Compound  Space group  Case  Theory  Remark  Result
trigonal SiO<sub>2</sub>(10-10) on top of CaTiO<sub>3</sub>(100)  -  -  ML-r²SCAN+rVV10 with HSE06 band edges  -  VBO (SiO<sub>2</sub> − CaTiO<sub>3</sub>) -1.13 eV
junction between In<sub>0.25</sub>Al<sub>0.75</sub>As<sub>0.4375</sub>Sb<sub>0.5625</sub> and In<sub>0.1875</sub>Al<sub>0.8125</sub>Sb grown on GaSb(001)  -  -  ML-HSE06+SOC  this method failed a lab check  VBO (In<sub>0.25</sub>Al<sub>0.75</sub>As<sub>0.4375</sub>Sb<sub>0.5625</sub> − In<sub>0.1875</sub>Al<sub>0.8125</sub>Sb) -0.25 eV
melt-quenched amorphous Si<sub>0.54</sub>Ta<sub>0.46</sub>O<sub>2.23</sub>  -  -  an ML model of a learned potential  -  mass per unit volume 4.33 g/cc
NiSi<sub>2</sub>(110)/single-layer InSe contact  -  -  ML-r²SCAN+rVV10 with HSE06 band edges  this method failed a lab check  n-type Schottky barrier height 0.52 eV
CaCuGe<sub>3</sub>  No. 12  paired Ge-on-Ca and Ca-on-Ge antisites, charge: 0  ML-r2SCAN meta-GGA  -  close anti-site pair energy 2.05 eV
Ni(001) on CaTiO<sub>3</sub>(100) (orthorhombic perovskite structure)  -  -  ML-r²SCAN+rVV10 with HSE06 band edges  -  n-type Schottky barrier height 0.25 eV
Na8Y7Bi8MoSe32  C2/m  -  ML-HSEsol  -  heat of formation -1.12 eV atom⁻¹
La5PdAl4  P4/mmm  -  ML-r2SCAN meta-GGA  -  estimated band gap E<sub>g</sub> 0.00 eV